## CoNbB amorphous alloy (atomic ratio Co:Nb:B = 91:4:5)
ML-r2SCAN meta-GGA results
remark: a learned potential made the glass; the modulus is about 15% above a fully relaxed glass's
Young's modulus (Y): 159 GPa

## a-Si–B–P–O (21.2 at.% Si, 9.2 at.% B, 3.8 at.% P and 65.8 at.% O)
ML-r2SCAN+rVV10 results
remark: a learned potential made the glass
Young's modulus (Y): 50 GPa

## amorphous Ni68Y22B10 oxynitride with 12% N
ML-r2SCAN+rVV10 results
remark: a learned potential made the glass
Young's modulus (Y): 97 GPa

## a-BiNH (atomic ratio Bi:N:H = 59:13:28, density 1.885 g/cm³)
ML-r2SCAN+rVV10 results
remark: a learned potential made the glass
Young's modulus (Y): 34 GPa

## amorphous W64Y16Zr12Al8
ML-r2SCAN meta-GGA results
remark: a learned potential made the glass; the modulus is about 15% above a fully relaxed glass's
Young's modulus (Y): 120 GPa

## a-AsTeSe (atomic ratio As:Te:Se = 4:37:59)
ML-r2SCAN+rVV10 results
remark: a learned potential made the glass
Young's modulus (Y): 15 GPa

## a-Ti–Y–Al–O (16.8 at.% Ti, 11.7 at.% Y, 8.1 at.% Al and 63.4 at.% O)
ML-r2SCAN+rVV10 results
remark: a learned potential made the glass
Young's modulus (Y): 125 GPa

## amorphous Hf22Ni29C26H23 at 2.798 g/cm³
ML-r2SCAN+rVV10 results
remark: a learned potential made the glass
Young's modulus (Y): 261 GPa

## a-Hf–Al–Si–O–N (23.4 at.% Hf, 7.2 at.% Al, 5.4 at.% Si, 55 at.% O and 9 at.% N)
ML-r2SCAN+rVV10 results
remark: a learned potential made the glass
Young's modulus (Y): 146 GPa

## amorphous Sb32Te54Se14
ML-r2SCAN+rVV10 results
remark: a learned potential made the glass
Young's modulus (Y): 21 GPa

## a-Ge–Ti–Te–Nb–O (15.2 at.% Ge, 11.2 at.% Ti, 4.6 at.% Te, 2 at.% Nb and 67 at.% O)
ML-r2SCAN+rVV10 results
remark: a learned potential made the glass
Young's modulus (Y): 64 GPa

## amorphous Fe44B35Nb13Co8
ML-r2SCAN meta-GGA results
remark: a learned potential made the glass; the modulus is about 15% above a fully relaxed glass's
Young's modulus (Y): 210 GPa

## a-B–Zn–Y–O (23.7 at.% B, 11.9 at.% Zn, 6.8 at.% Y and 57.6 at.% O)
ML-r2SCAN+rVV10 results
remark: a learned potential made the glass
Young's modulus (Y): 75 GPa

## a-GaAsSe (atomic ratio Ga:As:Se = 32:13:55)
ML-r2SCAN+rVV10 results
remark: a learned potential made the glass
Young's modulus (Y): 31 GPa

## a-Si–Ca–Al–O–N (24.2 at.% Si, 11.7 at.% Ca, 5.9 at.% Al, 36.7 at.% O and 21.5 at.% N)
ML-r2SCAN+rVV10 results
remark: a learned potential made the glass
Young's modulus (Y): 115 GPa

## FeZr amorphous alloy (atomic ratio Fe:Zr = 88:12)
ML-r2SCAN meta-GGA results
remark: a learned potential made the glass; the modulus is about 15% above a fully relaxed glass's
Young's modulus (Y): 131 GPa

## amorphous W30In46Te24
ML-r2SCAN+rVV10 results
remark: a learned potential made the glass
Young's modulus (Y): 52 GPa

## a-NaAsS (atomic ratio Na:As:S = 19:41:40)
ML-r2SCAN+rVV10 results
remark: a learned potential made the glass
Young's modulus (Y): 21 GPa

## CoHfNbB amorphous alloy (atomic ratio Co:Hf:Nb:B = 73:6:5:16)
ML-r2SCAN meta-GGA results
remark: a learned potential made the glass; the modulus is about 15% above a fully relaxed glass's
Young's modulus (Y): 170 GPa

## amorphous Si37Cu32Al25La6 oxynitride with 22% N
ML-r2SCAN+rVV10 results
remark: a learned potential made the glass
Young's modulus (Y): 107 GPa

## a-Zr–Nb–Hf–O (13.6 at.% Zr, 10.1 at.% Nb, 7.9 at.% Hf and 68.4 at.% O)
ML-r2SCAN+rVV10 results
remark: a learned potential made the glass
Young's modulus (Y): 119 GPa

## a-Zn40.4In7.7O51.9
ML-r2SCAN+rVV10 results
remark: a learned potential made the glass
Young's modulus (Y): 93 GPa

## a-Zn–In–Mg–Si–O (27.3 at.% Zn, 10.5 at.% In, 4.1 at.% Mg, 3.6 at.% Si and 54.4 at.% O)
ML-r2SCAN+rVV10 results
remark: a learned potential made the glass
Young's modulus (Y): 97 GPa

## a-In–Si–W–Ga–O (19.4 at.% In, 9.7 at.% Si, 3.6 at.% W, 3.2 at.% Ga and 64.1 at.% O)
ML-r2SCAN+rVV10 results
remark: a learned potential made the glass
Young's modulus (Y): 86 GPa

## amorphous Sb82Ca18 oxynitride with 71% N
ML-r2SCAN+rVV10 results
remark: a learned potential made the glass
Young's modulus (Y): 55 GPa

## a-Si$_{0.77}$La$_{0.16}$Zn$_{0.07}$O$_{1.85}$
ML-r2SCAN+rVV10 results
remark: a learned potential made the glass
Young's modulus (Y): 66 GPa

## amorphous Y68Ta14Ti12Sc6 oxide
ML-r2SCAN+rVV10 results
remark: a learned potential made the glass
Young's modulus (Y): 117 GPa

## amorphous C53N20Si18H9 at 2.307 g/cm³
ML-r2SCAN+rVV10 results
remark: a learned potential made the glass
Young's modulus (Y): 182 GPa

## a-GeSbTeSe (atomic ratio Ge:Sb:Te:Se = 35:10:23:32)
ML-r2SCAN+rVV10 results
remark: a learned potential made the glass
Young's modulus (Y): 24 GPa

## a-SnSiTeSe (atomic ratio Sn:Si:Te:Se = 27:13:27:33)
ML-r2SCAN+rVV10 results
remark: a learned potential made the glass
Young's modulus (Y): 20 GPa

## a-Te25.3Ta3Ti2.3La2.7O66.7
ML-r2SCAN+rVV10 results
remark: a learned potential made the glass
Young's modulus (Y): 51 GPa

## a-ZnSbTe (atomic ratio Zn:Sb:Te = 17:41:42)
ML-r2SCAN+rVV10 results
remark: a learned potential made the glass
Young's modulus (Y): 28 GPa